Machine-learning estimates for real and hypothetical materials (not calculations):

a CuNb2Y(104) slab [No. 129] was studied in ML-r2SCAN, where its E_surf equals 1.59 J/m2.

Within ML-r2SCAN, a Ge2O6Zr(001) slab [No. 5] is found to have an ionization potential (IP) of 8.46 eV.